## tetragonal lithium cadmium arsenide (LiCdAs) [#129], (111) slab
ML-r²SCAN results
ionization energy: 3.9 eV

## orthorhombic silver aluminum titanium oxide (AgAlTi$_2$O$_6$) [#62], (012) slab
ML-r²SCAN results
ionization energy: 6.4 eV

## monoclinic aluminum tantalum oxide (AlTaO$_3$) [#4], (001) slab
ML-r²SCAN results
ionization energy: 5.1 eV

## BaCdSbCl [P4/nmm], (201) surface
ML-r²SCAN results
ionization energy: 3.8 eV

## rhombohedral gallium rhenium oxide (GaRe$_3$O$_{12}$) [#161], (01$\bar{1}$2) slab
ML-r²SCAN results
ionization energy: 8.9 eV

## rhombohedral potassium niobium oxide (KNb$_3$O$_6$) [#148], (0001) slab
ML-r²SCAN results
ionization energy: 2.3 eV

## trigonal ordered K$_{0.5}$Li$_{1.5}$O (0001) surface [#164]
ML-r2SCAN+rVV10 results
ionization energy: 2.0 eV

## orthorhombic bismuth titanium vanadium oxide (Bi$_3$TiVO$_9$) [#23], (100) slab
ML-r²SCAN results
ionization energy: 6.8 eV

## Sr3Au3N5 [C2/c], (100) surface
ML-r²SCAN results
ionization energy: 3.3 eV

## Gd2GeO5 [C2/c], (20-1) surface
ML-r2SCAN+rVV10 results
ionization energy: 6.4 eV

## monoclinic Zr$_2$Ti$_2$ZnIn$_3$N$_9$ (001) surface [#14]
ML-r²SCAN results
ionization energy: 5.0 eV

## Cs2Pt4O9 [I-42d], (001) surface
ML-r²SCAN results
ionization energy: 2.5 eV

## monoclinic calcium samarium aluminum oxide (CaSmAlO$_4$) [#12], (10$\bar{1}$) slab
ML-GGA-PBEsol results
remark: 4f levels left out
ionization energy: 5.4 eV

## monoclinic K$_3$Al$_2$(AsO$_4$)$_3$ (112) surface [#8]
ML-r²SCAN results
ionization energy: 6.0 eV

## monoclinic strontium hafnium tin oxide (Sr$_2$HfSnO$_6$) [#14], (102) slab
ML-r²SCAN results
ionization energy: 5.5 eV

## triclinic ordered RbSbSe$_{0.5}$S$_{1.5}$ (100) surface [#2]
ML-r²SCAN results
ionization energy: 4.8 eV

## ErPSe4 [P-1], (010) surface
ML-r2SCAN+rVV10 results
remark: 4f levels left out
ionization energy: 6.1 eV

## monoclinic Gd$_4$VO$_4$S$_3$ (30$\bar{1}$) surface [#10]
ML-r²SCAN results
ionization energy: 3.6 eV

## InBS3 [P-31c], (10-12) surface
ML-r²SCAN results
ionization energy: 6.3 eV

## monoclinic strontium vanadium oxide (Sr$_2$V$_2$O$_7$) [#12], (110) slab
ML-r²SCAN results
ionization energy: 6.3 eV

## orthorhombic GaAsO$_4$ (110) surface [#33]
ML-r2SCAN+rVV10 results
ionization energy: 8.4 eV

## Sr3ZrO5 [I4/mcm], (301) surface
ML-r2SCAN+rVV10 results
ionization energy: 3.4 eV

## orthorhombic K$_2$CuCl$_2$F$_2$ (010) surface [#64]
ML-r²SCAN results
ionization energy: 5.4 eV

## tetragonal Zn$_2$InSbN$_4$ (110) surface [#82]
ML-r²SCAN results
ionization energy: 5.5 eV

## cubic lead dysprosium niobium oxide (Pb$_2$DyNbO$_6$) [#225], (11$\bar{2}$0) slab
ML-r²SCAN results
remark: 4f levels left out
ionization energy: 5.7 eV

## monoclinic gold phosphide (AuP$_4$) [#14], (100) slab
ML-r²SCAN results
ionization energy: 4.7 eV

## triclinic Cs$_2$NaLiPdO$_4$ (001) surface [#2]
ML-r²SCAN results
ionization energy: 2.3 eV

## orthorhombic ZnGeN$_2$ (120) surface [#33]
ML-r²SCAN results
ionization energy: 5.5 eV

## monoclinic magnesium indium selenide (Mg$_3$In$_2$Se$_6$) [#9], (010) slab
ML-r2SCAN+rVV10 results
ionization energy: 6.2 eV

## monoclinic lanthanum nickel hafnium oxide (La$_2$NiHfO$_6$) [#10], (100) slab
ML-r²SCAN results
ionization energy: 5.4 eV

## trigonal MgS$_2$O$_6$Cl$_2$ (0001) surface [#147]
ML-r2SCAN+rVV10 results
ionization energy: 8.2 eV

## Ho6WO12 [R-3], (0001) surface
ML-r²SCAN results
remark: 4f levels left out
ionization energy: 6.2 eV